Estimated by a model fitted to DFT

According to ML-estimated DFT-HSE06, Sb$_{\mathrm{i}}$ diffusion in cubic cadmium telluride CdTe [F$\bar{4}$3m, no. 216] (zinc-blende, triply positive) has a migration barrier of 1.05 eV.